# A fitted model's guesses for materials that may not exist

| compound | theory | remark | result |
|---|---|---|---|
| interface of PbZr$_x$Hf$_{1-x}$O$_3$ (x = 0.5) with BaHf$_x$Ti$_{1-x}$O$_3$ (x = 0.75), (001) orientation, at the in-plane lattice constant of BiSc$_{0.25}$Lu$_{0.75}$O$_3$ | an ML model of a dielectric-dependent hybrid with spin–orbit coupling | this method failed a lab check | VBM of PbZr$_{0.5}$Hf$_{0.5}$O$_3$ relative to BaHf$_{0.75}$Ti$_{0.25}$O$_3$ 0.95 eV |
| interface of BaZr$_x$Sn$_{1-x}$O$_3$ (x = 0.75) with PbHf$_x$Sn$_{1-x}$O$_3$ (x = 0.25), (001) orientation, at the in-plane lattice constant of BaZr$_{0.75}$Sn$_{0.25}$O$_3$ | an ML model of a dielectric-dependent hybrid with spin–orbit coupling | this method failed a lab check | VBM of BaZr$_{0.75}$Sn$_{0.25}$O$_3$ relative to PbHf$_{0.25}$Sn$_{0.75}$O$_3$ -0.81 eV |